Output of a DFT surrogate for known or invented materials:

## melt-quenched amorphous Si-La-Ti-O (cation ratio Si:La:Ti = 58:36:6)
ML-DFT-r2SCAN results
remark: a learned potential made the glass
energy of formation (E_form): -3.25 eV/atom